crystal, space group, case, method, remark, result
Cr2Fe5Hg6In4Sr, P4mm, -, ML-r²SCAN+rVV10, -, predicted bandgap energy 0.00 eV
HKN2Si, P212121, -, ML-r²SCAN and r²SCAN+rVV10, -, ε(0) 7.6
AlBi2CoO6, Cm, -, ML-r²SCAN+U, -, effective mass of electrons 1.56 m0
As2Ba2CaGe3Se6, P-1, -, ML-r²SCAN+rVV10, without LO-TO splitting, top zone-centre optical mode 312 cm-1
NbSn5C3, P-31m, (0001) surface, ML-r²SCAN+rVV10, -, surface energy σ 0.22 J/m^2
β-cobalt metal, -, dilute W solute, ML-r²SCAN, -, enthalpy of dissolution of the solute from its elemental form 0.47 eV
C4H12Cl4TiN, Pma2, -, ML-r²SCAN+rVV10, -, effective mass (holes) 20.1 m0
Cd3O7Sn2, Cmc21, -, ML-HSE06, -, electronic dielectric constant 4.35
amorphous BKOx (B:K = 68:32), -, -, ML-r²SCAN, a learned potential made the glass, total dielectric constant (electronic + ionic) 5.66
Ge6N5, C2/m, (10-1) face, an ML model of the study of adsorption in HSE06+D4 (starting from r²SCAN's structures), -, ΔE_ads of N (HSE06-D4) 0.80 eV
Cu3Au(111)/BiOCl(001) interface, -, -, ML-r²SCAN+rVV10, this method failed a lab check, interfacial cleavage energy 0.41 J/m^2
amorphous Te54Ti22Si19Al5 oxide, -, -, ML-r²SCAN, a learned potential made the glass, total dielectric constant (electronic + ionic) 16.1
"amorphous Si-Y-La-O-N (cation ratio Si:Y:La = 42:40:18, N/(N+O) = 0.4)", -, -, ML-HSE06, a learned potential made the glass, predicted band gap including tail states 3.98 eV
CuNiPt2, P4/mmm, "Cu and Ni on each other's sites, charge: 0", ML-r²SCAN, -, close anti-site pair energy 0.05 eV
LaLuO3/Ba0.5Ca0.5SnO3 on SrHf0.5Sn0.5O3(001), -, -, an ML model of a dielectric-dependent hybrid + spin-orbit coupling, this method failed a lab check, conduction band offset E_c(Ba0.5Ca0.5SnO3) − E_c(LaLuO3) -3.79 eV
O9Sm2Ti3, P-3c1, -, ML-r²SCAN+U and HSE06, -, ε(0) 120